# Estimates from a network trained on simulations for materials that may not exist

[ML-r2SCAN meta-GGA] LaPd4In2Si (space group R-3m): interband ε2 (1 eV) = 29
[ML-r2SCAN meta-GGA] Mg15Sn9Rh5Au (space group P-3m1): interband ε2 (1 eV) = 26
[ML-r2SCAN meta-GGA] Sc3GeN (space group Cmcm): interband ε2 (1 eV) = 15
[ML-r2SCAN meta-GGA] Ca4NiCu3 (space group Pmm2): interband ε2 (1 eV) = 25
[ML-r2SCAN meta-GGA] ScHfMn2P4 (space group P2/m): interband ε2 (1 eV) = 24
[ML-r2SCAN meta-GGA] ordered Hf0.25Zr0.75MoN2 (space group P4/nmm): interband ε2 (1 eV) = 32
[ML-r2SCAN meta-GGA] Y2MgPt3Ge4 (space group P-4m2): interband ε2 (1 eV) = 24
[ML-r2SCAN meta-GGA] Ti5SnZn (space group P4/mmm): interband ε2 (1 eV) = 38